ML estimates for known or invented materials (not calculations):

1. Rh6Pt8CoAlSr4 (R-3m, #166): ML-r²SCAN estimated band gap 0.00 eV
2. InNbF5 (Imma): ML-HSE06 estimated band gap 2.36 eV
3. CuLi6AsSeS5 (P21/c, #14): ML-HSE06 estimated band gap 2.11 eV
4. ZnTlCsBr4 (P21/m, #11): ML-r²SCAN+rVV10 mean electron effective mass 0.76 electron masses
5. Pt8Cr16Nb3Ta6 (C2/m, #12): ML-r²SCAN plasma frequency 1.95 eV
6. CoKSi2 (P-3m1): ML-r²SCAN+rVV10 bulk modulus 51.2 GPa
7. monolayer BiOCl on Au(111): ML-r²SCAN+rVV10 with HSE06 band edges (remark: this method failed a lab check) electron barrier 0.13 eV
8. CaSrBN2H (Pnma, #62): ML-r²SCAN bulk modulus 63 GPa
9. Si–Hf–Al–O–N glass (26.2 at.% Si, 9 at.% Hf, 3.9 at.% Al, 30.5 at.% O and 30.5 at.% N): ML-r²SCAN+rVV10 (remark: a learned potential made the glass) Young's modulus 156 GPa
10. ZrTiFe2Ag4Se8 (P1), (10-1) surface, from the bulk band edges: ML-r²SCAN+rVV10 ionization potential 5.51 eV
11. BaSi2 (P4332), (111) surface: ML-r²SCAN surface energy 0.71 J/m²
12. PdBi2/single-layer h-BN contact: ML-r²SCAN+rVV10 with HSE06 band edges (remark: this method failed a lab check) electron barrier 2.48 eV